# Output of a DFT surrogate for known or invented materials (not calculations)

According to ML-r²SCAN+rVV10 with HSE06 band edges, germanium substituting for arsenic in As<sub>2</sub>Se<sub>2</sub>S in C2/m, no. 12 (in the growth that favours it most) (remark: further charges may be stable) has a formation energy with Fermi level in mid gap of 0.38 eV. According to ML-DD-r²SCANH with spin-orbit coupling, BIn<sub>26</sub>P<sub>27</sub> in F-43m, no. 216 has an estimated band gap of 1.45 eV. According to ML-r2SCAN meta-GGA, the (11-20) surface of Sr3WO6 in R-3c has a surface energy of 0.83 J/m². At the ML model of a learned potential level, Se-S-Ge glass (24 at.% S and 15 at.% Ge, balance Se) shows a density of 3.51 g/cm³. According to ML-HSE06 with spin-orbit coupling where it matters, averaged at 300 K, over all directions, NaBa<sub>2</sub>La<sub>2</sub>AsSe<sub>4</sub> in C2/m, no. 12 (carriers: holes) has a mean hole mass in HSE06 of 0.90 mₑ. At the ML-r2SCAN meta-GGA level, the neutral sulfur vacancy in ScAsS<sub>3</sub> in Pnma, no. 62 (S-rich) shows a formation energy of 1.57 eV. At the ML model of the study of adsorption in HSE06 (starting from r²SCAN+rVV10's structures) level, CuNi<sub>11</sub>(0001) surface in P-3m1, no. 164 shows an adsorption energy of S by HSE06 of -1.77 eV. At the ML-r2SCAN meta-GGA level, Rb<sub>2</sub>La<sub>3</sub>Al<sub>15</sub>TlRh<sub>3</sub> in Pmma, no. 51 shows a plasma frequency of 2.72 eV. According to ML-r²SCAN+rVV10, the (001) surface of Sr4P2O in I4/mmm (from the bulk band edges) has an ionization energy of 3.44 eV. At the ML-r²SCAN on a learned potential's paths level, sulfur vacancy hopping in CdIn<sub>6</sub>S<sub>10</sub> in Fddd, no. 70 (ion charge: -2, path: the easiest) shows a migration barrier of 1.18 eV. According to ML-HSE06 hybrid DFT, LiNaCrO<sub>4</sub> in P3m1, no. 156 has an estimated band gap of 4.27 eV. At the ML-r²SCAN with HSE06 band edges level, aluminum substituting for germanium in Cd<sub>2</sub>Ge<sub>2</sub>AsP<sub>3</sub> in C2, no. 5 (in the growth that favours it most) (remark: further charges may be stable) shows a formation energy with Fermi level in mid gap of 0.23 eV. At the ML-r2SCAN meta-GGA level, Fe<sub>4</sub>NiPt<sub>3</sub> in I4/mmm, no. 139 shows a shear modulus of 85 GPa. According to ML-r2SCAN meta-GGA, Y<sub>2</sub>S<sub>2</sub>Se in P-1, no. 2 has a bulk modulus of 60 GPa. At the ML-r²SCAN+rVV10 with HSE06 band edges level, the Al (110) [Fm-3m]/Fe<sub>3</sub>Al<sub>2</sub>Si<sub>3</sub> (001) [P-1] interface (remark: this method failed a lab check) shows an electron barrier of 0.77 eV. According to ML-r2SCAN meta-GGA, silicon titanium boron oxide glass (Ti/(Si+Ti+B) = 0.3, B/(Si+Ti+B) = 0.18) (remark: a learned potential made the glass) has a static dielectric constant of 6.32.